Estimates, from a fitted model

# ML-estimated volume per atom [Å³]; ML-estimated bulk modulus [GPa]; ML-estimated highest phonon frequency [cm⁻¹]; ML-estimated shear modulus [gigapascals]
titanium copper fluoride (TiCuF6) 12.87 16 690 23.0
ScFeAs2O7 12.73 90 940 42.3
K5C4SN3O4 18.42 20 2100 9.4
In2Ni12As7 13.68 150 290 53
Cs2AgAsP2 32.1 20 430 10.5
silver barium oxide (Ag2BaO2) 18.49 67 500 21.3
Pr4B4Cl5 20.6 60 710 30.0
iridium oxide (IrO14) 15.00 12 1400 8.8
Pr5Te2Cl9 27.3 46 250 20.7
Li3Ca0.19Ba0.81MnN3 12.35 71 820 48.2
C6H8OFI3 14.86 9 3400 3.96
H26Si28N4O4 (#2) 14.85 20 2100 12.7
Cu3TeO3Cl 15.54 47 630 15.5
Ta7Te24As10 26.9 44 220 25.6
Er3Mg0.5SiS6.8Te0.2 20.8 74 530 33.3
yttrium silver zirconium telluride (YAgZrTe4) 30.2 44 200 17.9
SmCd4B3O10 12.04 120 1300 37.0
Lu6CuPt2 intermetallic 23.0 90 180 26.4
cobalt silver oxide (Co2Ag3O4) (#194) 11.76 140 580 37.3
cesium zirconium beryllium chloride (Cs3Zr6BeCl15) 26.7 27 520 14.5
niobium tantalum selenide (Nb0.52Ta0.48Se2) 21.7 49 290 27.7
Ca2Ru3Ta intermetallic 18.58 140 300 48.6
La3AlO6 15.48 120 720 52
P63mc Cu6GeVS8 18.39 70 450 27.3
MgRuS13ClO2 24.2 16 800 10.4
nickel iridium bromide (Ni3IrBr9) 25.0 21 280 11.6
Na2B2Te5 28.6 17 790 7.6
PrCuB5O10 9.80 130 1400 66
zirconium nickel carbide (Zr3NiC4) 11.86 220 750 134
cesium aluminum palladium fluoride (Cs4Al2PdF12) 18.01 29 660 16.3
Na3GaC3O9 11.25 52 1500 26.0
SnCl3 28.7 14 330 6.8